Estimates for ideal, clean interfaces

We ran surrogate r2SCAN+rVV10 on Im-3m Fe(110) on I4/mcm Mo5Ge3(110) and found that its interface separation energy is 4.2 J m-2.
We ran surrogate r2SCAN+rVV10 on a film of RuAl (100) on VRh3 (110) and found that its interface separation energy is 5.5 J m-2.
We ran surrogate r2SCAN+rVV10 on a film of CuS (0001) on Mn3Ga (001) and found that its interface separation energy is 3.2 J m-2.
We ran surrogate r2SCAN+rVV10 on R-3m SrSn2As2(0001) on Fm-3m Pb(111) and found that its interface separation energy is 0.6 J m-2.
We ran surrogate r2SCAN+rVV10 on a film of TiSb2 (101) on SrRuO3 (100) and found that its interface separation energy is 2.3 J m-2.
We ran surrogate r2SCAN+rVV10 on a film of Cu (110) on ScRh3 (100) and found that its interface separation energy is 3.7 J m-2.
We ran surrogate r2SCAN+rVV10 on P6/mmm NbAu2(11-20) on F-43m InP(100) (remark: this method failed a lab check: work of separation) and found that its interface separation energy is 2.9 J m-2.
We ran surrogate r2SCAN+rVV10 on R-3m Sb(0001) on Pm-3n Nb3Sn(111) and found that its interface separation energy is 2.2 J m-2.
We ran surrogate r2SCAN+rVV10 on a film of LiPb (01-12) on Al (110) and found that its interface separation energy is 1.1 J m-2.
When Pm-3m TiTc(110) on Fm-3m Cu(100) is calculated with surrogate r2SCAN+rVV10, the interface separation energy is 4.1 J m-2.
We ran surrogate r2SCAN+rVV10 on a film of BeTe (110) on NaTmS2 (10-14) and found that its interface separation energy is 0.4 J m-2.
When a film of hexagonal ZnS (10-10) [4H polytype] on Cu2MgSiS4 (010) is calculated with surrogate r2SCAN+rVV10, the interface separation energy is 0.6 J m-2.
We ran surrogate r2SCAN+rVV10 on Pm-3m ScPd3(100) on F-43m GaP(100) (remark: this method failed a lab check: work of separation) and found that its interface separation energy is 3.1 J m-2.
We ran surrogate r2SCAN+rVV10 on Pd (111) deposited on matlockite-type BiOCl (001) (remark: this method failed a lab check: a work of adhesion's change between two substrates) and found that its work of interfacial separation per unit area is 0.6 J m-2.
When a film of LaCuOSe (101) on CaIn2P2 (10-12) is calculated with surrogate r2SCAN+rVV10, the interface separation energy is 1.4 J m-2.
When a film of Pd2Ge (11-21) on NbPd3 (112) is calculated with surrogate r2SCAN+rVV10, the interface separation energy is 3.3 J m-2.